Ti4CuNi18W3 (space group P4mm, no. 99) by ML-DFT (r2SCAN) -> unscreened plasma frequency 2.56 eV
Ir3Si (space group Cmcm, no. 63) by ML-DFT (r2SCAN) -> unscreened plasma frequency 4.03 eV
AgInZrTe4 (space group Cm) by ML-r2SCAN+rVV10 -> unscreened plasma frequency 0.37 eV
Mg3AgGa4 (space group P-3m1, no. 164) by ML-DFT (r2SCAN) -> unscreened plasma frequency 6.52 eV
BaSr3Ca2Ni9 (space group P4/nmm, no. 129) by ML-r2SCAN+rVV10 -> unscreened plasma frequency 2.22 eV
Ta2Al4CrRh (space group Imm2, no. 44) by ML-DFT (r2SCAN) -> unscreened plasma frequency 2.40 eV
SrY3Te4 (space group Pm-3m, no. 221) by ML-r2SCAN+rVV10 -> unscreened plasma frequency 4.86 eV
Hf3In2GaCo4Ir2 (space group R-3, no. 148) by ML-r2SCAN, from the Fermi surface -> mean plasma frequency 2.41 eV